the Al0.5Ga0.5N/In0.3125Al0.6875N interface (substrate: GaN(10−10)) was studied in ML-HSE06+SOC (remark: this method failed a lab check), where its VBM of Al0.5Ga0.5N relative to In0.3125Al0.6875N equals -0.22 eV. Ge/Si0.0625Ge0.875Sn0.0625 on Si(001) was studied in ML-HSE06+SOC (remark: this method failed a lab check), where its VBM of Ge relative to Si0.0625Ge0.875Sn0.0625 equals -0.07 eV.